{"formula": "β-Al1.5Ga0.5O3/β-Al1.25Ga0.75O3 on β-Ga2O3(001)", "xc": "an ML model of a dielectric-dependent hybrid + SOC", "remark": "this method failed a lab check", "E_v(first layer) - E_v(second layer) [eV]": -0.08}
{"formula": "amorphous SiO2/HfO2 stack with an oxide layer whose cations are 75% terbium and 25% gallium", "xc": "ML-r2SCAN meta-GGA", "remark": "a learned potential made the glass; this method failed a lab check; the HfO2 is largely crystalline", "ΔV_th [V]": -0.321}
{"formula": "NiAsSe", "sg": "#102", "xc": "ML-HSE06 hybrid DFT", "estimated E_g [eV]": 0.00}
{"formula": "Ta5Mo2C5", "sg": "#139", "xc": "ML-r2SCAN meta-GGA", "formation energy per atom [eV atom⁻¹]": -0.56}
{"formula": "TiMo9 (041)", "sg": "#65", "xc": "ML-r2SCAN meta-GGA", "E_vac − E_F [eV]": 3.91}
{"formula": "NiHf8Te6", "sg": "Pmmn", "case": "neutral Te vacancy, Te-rich", "xc": "ML-r2SCAN meta-GGA", "formation energy E_f [eV]": 3.37}
{"formula": "BiOI monolayer/ZrSiTe", "xc": "ML-r²SCAN+rVV10", "unrelaxed work of adhesion [J/m2]": 0.22}
{"formula": "Mg2Mo3O8", "sg": "P63mc", "case": "Au on Mg's site", "xc": "ML-DD-RSH-CAM", "remark": "further charges may be stable", "acceptor level (0/−1) above E_v [eV]": 2.44}